Estimated by a model fitted to DFT

zinc blende cadmium telluride (space group F-43m), interstitial vanadium diffusion, singly positive
functional: ML-estimated r2SCAN
migration barrier: 0.72 eV

silicon-I, Vac_Si–Al_Si complex
functional: ML-HSE06
binding energy (positive if they attract) (Al_Si(-1) + v_Si(0) → Al_Si–v_Si(-1)): 1.2 eV